All results below come from a machine-learned surrogate that estimates what the named method would give; none is a calculation or measurement. Some random noise has been added.

If you need the binding energy (> 0 is attractive) for neutral defects for the v_N–Y_B pair in zinc-blende BN, estimated HSE06 gives 4.7 eV.
Modelling a Ti interstitial defect complexed with a substitutional S dopant in diamond cubic silicon with estimated HSE06, one finds that the binding energy of the complex (> 0 is attractive) for neutral defects is 1.40 eV.
According to estimated HSE06, the pair binding energy for neutral defects (isolated defects minus complex) for Na on Si's site next to interstitial H in beta-Si3N4 (P63/m) equals 4.9 eV.
Estimated HSE06 predicts the binding energy (energy cost of separating the pair) for neutral pair from neutral constituents for a tin–nitrogen defect pair (Sn_Si–N_i) in zinc-blende Si0.5Ge0.5 (an ordered alloy) to be 0.2 eV.
Within estimated HSE06, the interstitial trapping energy for a cluster of one Te substituted next to a vacancy in diamond cubic Si after capturing the vanadium interstitial (remark: all defects neutral) comes to 3.20 eV.
Based on estimated HSE06, the pair binding energy for the first-neighbour pair formed by a vacancy left by a missing Se atom and an added O atom on top of the layer in MoSe2 monolayer (remark: all defects neutral) is estimated at 4.56 eV.
System: Te on a host lattice site at the interface between YGe (CrB type) and Si(111) (remark: an idealized interface); functional: estimated r²SCAN; energy of segregation (dopant at the optimal interface site minus dopant in the semiconductor): -1.78 eV.
The binding energy (positive if they attract) (between neutral defects) obtained with estimated HSE06 for a vacancy of O next to Ta on Al's site in rhombohedral LaAlO3 (R-3c) is about 0.12 eV.
Evaluating the interfacial segregation energy (energy at the preferred interface site, taking the semiconductor interior as zero) for one B atom in an interstitial position at the buried interface of VSi2-covered Si(110) (remark: an idealized interface) with estimated r²SCAN gives -3.5 eV.
Evaluating the minimum segregation energy (interface minus semiconductor interior, at the most favourable site) for an interstitial W atom at the Si(110) face beneath a layer of VSi2 (remark: an idealized interface) with estimated r²SCAN gives about -3.6 eV.
Entry for the Hf_i–O_i complex in ordered Hf0.5Zr0.5O2 (No. 7, ordered alloy): estimated HSE06 E_bind for neutral pair from neutral constituents (positive = bound) = about 5.1 eV.
In this work, the binding energy (cost of moving the two defects far apart, all species neutral) for a single Cl adatom paired with one Mo atom adsorbed on the sheet at nearest-neighbour distance in MoS2 monolayer at the estimated HSE06 level is 3.2 eV.
The table lists the estimated r2SCAN+rVV10 work of separation (relaxed separated slabs minus the joined interface, per unit area, with the impurity on its preferred side) for Pb(111) on Hf-terminated HfB2(0001) with 0.43 ML of O between them (remark: this method has passed no lab check, and failed one on pairs that react) as about 1.3 J m⁻².
The binding energy (positive if they attract) (between neutral defects) obtained with estimated HSE06 for the S_Si-O_i complex in Si-I is 0.7 eV.
Here the Eb for neutral pair from neutral constituents (positive = bound) for the (Sr_Si + Sb_Ge) complex in zinc blende SiGe (an ordered alloy) is given by estimated HSE06 as 1.6 eV.
Method: estimated r²SCAN; property: bulk-to-interface segregation energy; structure: Pd5B2 on Si(111) with an extra W atom between lattice sites at the interface (remark: an idealized interface); value: -2.0 eV.
